# Properties predicted by machine learning for possibly hypothetical materials (not calculations)

ML-r2SCAN meta-GGA run on a-HfSiO4 with a crystalline WC metal gate, with 2 interfacial O atoms per nm² (remark: a learned potential made the glass) finished: unrelaxed W_sep = 1.53 J/m^2
ML-r²SCAN+rVV10 run on Zr(0001) on B-ended HfB2(0001) (aluminium diboride structure) (remark: this method failed a lab check) finished: work of separation (WoS) = 6.35 J/m^2